formula & space group & method & predicted VBM–CBM gap [eV] \\
\hline
Bi3TePd2 & P-3m1 & ML-HSE06 with spin-orbit coupling & 0.00 \\
GaTiAsO6 & Pna21, orthorhombic & ML-HSE06 & 3.99 \\
GdY3Mo2O10 & Pnna, orthorhombic & ML-HSE06 & 1.54 \\
Hf3Ni7As4 & C2/m, monoclinic & ML-HSE06 & 0.00 \\